Learned estimates of DFT results for possibly hypothetical materials (not calculations):

Ba4 Hf3 O10 (Fmm2) / ML-r²SCAN (remark: without LO-TO splitting) / maximum zone-center phonon frequency (no LO-TO splitting): 720 cm-1
hexagonal SrAgP(10-12)/4H SiC(0001)A heterostructure / ML-r2SCAN+rVV10 with HSE06 band edges / ΔEv (SrAgP relative to SiC): 1.57 eV
N3 Sr2 V1 (C2/c), molybdenum atom occupying a vanadium lattice site / ML-r2SCAN with HSE06 band edges (remark: further charges may be stable) / (0/+) thermodynamic transition level above the valence band edge: 2.31 eV
Bi2 Cs1 O4 Rb1 (P-6m2) / ML-HSE06 / estimated bandgap: 2.96 eV
Ag2AuAlF6 (C2/m) / ML-r²SCAN / low-frequency dielectric constant: 7.5
Fm-3m Au(100) on Pnma YScO3(100) / ML-r2SCAN+rVV10 with HSE06 band edges (remark: this method failed a lab check) / electron Schottky barrier: 3.48 eV
IrSn/GaN(10-10) contact / ML-r2SCAN with HSE06 band edges (remark: this method failed a lab check) / electron Schottky barrier: 1.33 eV
As4 Mg2 Si1 Sn1 (I-4), carbon atom occupying an arsenic lattice site / ML-r2SCAN+rVV10 with HSE06 band edges (remark: further charges may be stable) / (−/0) thermodynamic transition level above the valence band edge: 0.11 eV